Predictions of a model fitted to DFT for possibly hypothetical materials (not simulated directly).

Lu5Si3 on ZnO(10-10); ML-r2SCAN with HSE06 band edges (remark: this method failed a lab check); n-type barrier height: -0.26 eV